{"compound": "amorphous Zn82Ni10Mg8 oxide", "method": "ML-r2SCAN", "remark": "a learned potential made the glass", "static k value": 12.0}
{"compound": "silicon calcium oxynitride glass (Ca/(Si+Ca) = 0.19, N/(N+O) = 0.44)", "method": "ML-r2SCAN+rVV10", "remark": "a learned potential made the glass", "elastic modulus (E) [GPa]": 125}
{"compound": "triclinic barium metasilicate(001) surface", "space_group": "No. 2", "method": "ML-r2SCAN", "ionization potential (IP) [eV]": 5.25}
{"compound": "SiB2O5", "space_group": "Pbcn", "system": "(111) surface", "method": "ML-r2SCAN", "E_surf [J/m2]": 0.67}
{"compound": "hexagonal TiCr2AlRh2", "space_group": "No. 194", "system": "neutral vacancy on the Ti sublattice (VTi), Ti-rich", "method": "ML-r2SCAN", "energy of formation [eV]": 3.07}
{"compound": "cubic stannous oxide", "space_group": "No. 216", "system": "vacancy on the O sublattice (VO)", "method": "ML-HSE06", "remark": "further charges may be stable", "charge-state transition level (1+/0) referenced to the VBM [eV]": 0.27}
{"compound": "rhombohedral Sc2Cu17", "space_group": "No. 166", "method": "ML-r2SCAN, quasi-harmonic to first order", "mean linear thermal expansion coefficient at 300 K from r2SCAN [10⁻⁶/K]": 14.6}
{"compound": "monoclinic Nb3P4", "space_group": "No. 14", "method": "ML-r2SCAN+rVV10", "modulus of rigidity (G) [GPa]": 97}
{"compound": "tetragonal Ba2Ag2MgO2Se2", "space_group": "No. 139", "system": "Ag diffusing interstitially, ion charge: 1, path: the easiest", "method": "ML-r2SCAN on a learned potential's paths", "diffusion energy barrier [eV]": 0.01}
{"compound": "monoclinic Hf17C9O10(20-5) surface", "space_group": "No. 12", "method": "ML-r2SCAN", "work function Φ [eV]": 2.63}
{"compound": "monoclinic Hf2Zr7Rh2", "space_group": "No. 12", "method": "ML-r2SCAN", "modulus of rigidity (G) [GPa]": 41.2}
{"compound": "orthorhombic K6La2Hf3GeO12", "space_group": "No. 19", "method": "ML-r2SCAN+U", "effective mass of electrons [m₀]": 1.64}
{"compound": "amorphous Sb56Y35Sc9 oxynitride with 27% N", "method": "ML-r2SCAN", "remark": "a learned potential made the glass", "ΔE_f [eV per atom]": -2.03}
{"compound": "triclinic SnCoW2O8", "space_group": "No. 1", "method": "ML-r2SCAN", "remark": "without LO-TO splitting", "highest phonon wavenumber at q = 0 (without LO–TO splitting) [1/cm]": 904}
{"compound": "KZnF3(110)/SiO2(001) [I-42d]", "method": "ML-r2SCAN+rVV10 with HSE06 band edges", "valence band step from SiO2 to KZnF3 [eV]": 0.83}
{"compound": "LaMoO4", "space_group": "I41/a", "system": "temperature: 300", "method": "ML-r2SCAN", "Tr(κ_L)/3 of the isotopically pure material at 300 K (BTE, r2SCAN functional) [W m⁻¹ K⁻¹]": 3.6}
{"compound": "monoclinic C3H5N9O3", "space_group": "No. 4", "system": "neutral vacancy on the O sublattice (VO), O-rich", "method": "ML-r2SCAN", "energy of formation [eV]": 1.20}
{"compound": "YLuPtO4", "space_group": "P-6", "system": "at 300 K", "method": "ML-r2SCAN", "lattice thermal conductivity κ_pure of isotopically pure material [W m⁻¹ K⁻¹]": 7.0}
{"compound": "P-3m1 MgCl2(0001) on P63/mmc GaSe(0001), fit 2", "method": "ML-r2SCAN+rVV10 with HSE06 band edges", "valence band step from GaSe to MgCl2 [eV]": -3.56}
{"compound": "monoclinic TeW3O12", "space_group": "No. 12", "system": "substitutional Ta impurity at the W site (TaW)", "method": "ML-HSE06", "remark": "further charges may be stable", "charge-state transition level (1+/0) referenced to the VBM [eV]": 0.83}
{"compound": "rhombohedral K3Ce3NpS8", "space_group": "No. 166", "method": "ML-r2SCAN", "compression modulus [GPa]": 35.6}
{"compound": "1L GaS supported on Al(100)", "method": "ML-r2SCAN+rVV10", "unrelaxed separation energy per unit area [J/m2]": 0.27}
{"compound": "orthorhombic SrGeSb3(021) surface", "space_group": "No. 57", "method": "ML-r2SCAN", "work function Φ [eV]": 4.09}
{"compound": "Ge0.52Te0.38S0.1 glass", "method": "ML-r2SCAN with HSE06's shift", "remark": "a learned potential made the glass; this method failed a lab check", "estimated Tauc gap [eV]": 0.38}
{"compound": "orthorhombic Y3AlC", "space_group": "No. 63", "system": "Al_Y–Y_Al double antisite, charge: 0", "method": "ML-r2SCAN", "formation energy of a close antisite pair [eV]": 3.22}
{"compound": "tetragonal PtSn2(321) surface", "space_group": "No. 140", "method": "ML-r2SCAN", "E_surf [J/m2]": 0.57}
{"compound": "Pm-3m BaSnO3(100) on Cmm2 V2MoO8(010)", "method": "ML-r2SCAN+rVV10 with HSE06 band edges", "valence band step from V2MoO8 to BaSnO3 [eV]": -0.27}
{"compound": "tetragonal Rb2SrCaAs2", "space_group": "No. 115", "method": "ML-r2SCAN+rVV10", "estimated electronic band gap [eV]": 1.59}
{"compound": "La6Sc4Cu5Sb5Se25", "space_group": "P1", "method": "ML-r2SCAN+rVV10", "static ε_r": 34.5}
{"compound": "tetragonal Ni2Ga", "space_group": "No. 139", "method": "ML-r2SCAN", "average linear thermal expansion coefficient at 300 K [10⁻⁶/K]": 13.0}
{"compound": "β-AlIn0.5Ga0.5O3/β-AlGaO3 heterojunction on β-Al1.5Ga0.5O3(−201)", "method": "an ML model of a dielectric-dependent hybrid+SOC", "remark": "this method failed a lab check", "valence band step from β-AlGaO3 to β-AlIn0.5Ga0.5O3 [eV]": 0.53}
{"compound": "Ba2Sr3As4", "space_group": "P21/c", "system": "O on As's site, in the growth that favours it most", "method": "ML-r2SCAN+rVV10 with HSE06 band edges", "remark": "further charges may be stable", "formation energy (E_F = E_g/2) [eV]": 1.55}